At the ML-DFT-r2SCAN level, monoclinic Ba2BiNpO6 (C2/m) shows a mean electron effective mass of 11.3 electron masses.
At the ML-r2SCAN+rVV10 level, monoclinic YLiSnTe3 (C2/m) shows a mean electron effective mass of 0.37 electron masses.
According to ML-r2SCAN+rVV10, monoclinic K5H3Br2 (C2/m) has a mean electron effective mass of 0.76 electron masses.
At the ML-r2SCAN+U level, orthorhombic MgBeNiO3 (Amm2) shows a mean electron effective mass of 2.75 electron masses.
At the ML-r2SCAN+U level, cubic Ra2CrTaO6 (Fm-3m) shows a mean electron effective mass of 0.83 electron masses.
At the ML-r2SCAN+U level, monoclinic SrSi6O12 (C2/m) shows a mean electron effective mass of 1.28 electron masses.
According to ML-r2SCAN+U, Co4Cr5O19 (P-1) has a mean electron effective mass of 10.4 electron masses.
At the ML-r2SCAN+U+rVV10 level, rhombohedral K3Na3MnCl8 (R-3m) shows a mean electron effective mass of 0.66 electron masses.
According to ML-HSE06 with spin-orbit coupling where it matters, triclinic Ga11Ti2V11O48 (P1) (carriers: electrons) has a mean electron effective mass of 12.7 electron masses.
According to ML-DFT-r2SCAN, orthorhombic ZnGe2S4 (Ima2) has a mean electron effective mass of 0.56 electron masses.
According to ML-DFT-r2SCAN, rhombohedral Ba3SrSe2N4 (R3m) has a mean electron effective mass of 1.40 electron masses.
At the ML-r2SCAN+rVV10 level, orthorhombic CsNa2PtO2 (Pnnm) shows a mean electron effective mass of 16.8 electron masses.
According to ML-r2SCAN+rVV10, (H3O)4(WO4)2·9H2O (Cm) has a mean electron effective mass of 17.3 electron masses.
According to ML-r2SCAN+rVV10, triclinic Cs2PbSnBr6 (P1) has a mean electron effective mass of 0.36 electron masses.
According to ML-DFT-r2SCAN, monoclinic Na6LaInP4O16 (P21) has a mean electron effective mass of 0.60 electron masses.
According to ML-r2SCAN+U+rVV10, orthorhombic Ge2SiSe3(SeH)2·H2Se (Pca21) has a mean electron effective mass of 0.73 electron masses.
According to ML-r2SCAN+rVV10, orthorhombic Zr7Rh2Se2Br8Cl15 (Cmcm) has a mean electron effective mass of 6.8 electron masses.
According to ML-r2SCAN+rVV10, orthorhombic Mg2Si2HgSe6 (Cmc21) has a mean electron effective mass of 0.45 electron masses.
At the ML-DFT-r2SCAN level, monoclinic CoZr2TeO8 (P21) shows a mean electron effective mass of 1.26 electron masses.
According to ML-r2SCAN+rVV10, AgGaTeS (Cc) has a mean electron effective mass of 0.132 electron masses.
At the ML-r2SCAN, without spin-orbit coupling, over all directions level, Ga2SnTe (I-42d) shows a mean electron effective mass of 0.050 electron masses.
According to ML-DFT-r2SCAN, Mg4ZnO5 (Pnnn) has a mean electron effective mass of 0.36 electron masses.
According to ML-HSE06 with spin-orbit coupling where it matters, over all directions, ZrZn2SiO6 (R3) has a mean electron effective mass of 0.46 electron masses.
According to ML-r2SCAN+rVV10, triclinic Rb4Bi2Sb6Au6S17 (P1) has a mean electron effective mass of 0.65 electron masses.